| compound | space group | theory | remark | result |
|---|---|---|---|---|
| monolayer PtS2 on Cu(110) | - | ML-r2SCAN+rVV10 | - | rigid work of separation 1.43 J m-2 |
| monoclinic AgCuZn$_{2}$Au$_{2}$Si$_{2}$Te$_{8}$ | P2, no. 3 | ML-r2SCAN meta-GGA | - | r2SCAN electronic dielectric constant 11.4 |
| triclinic C$_{7}$H$_{12}$NO$_{5}$P | P$\bar{1}$, no. 2 | ML-r2SCAN+rVV10 | - | formation energy per atom -0.61 eV/atom |
| hexagonal HfB$_{2}$(0001) on a trigonal Te(10$\bar{1}$0) substrate | - | ML-r2SCAN+rVV10 with HSE06 band edges | this method failed a lab check | Schottky barrier to the conduction band 0.32 eV |